Surrogate-model predictions

crystal	theory	ideal work of separation [J m⁻²]
Fm3̄m HfN(100) on a Pnma Pd₃B(110) substrate	surrogate r²SCAN+rVV10	2.94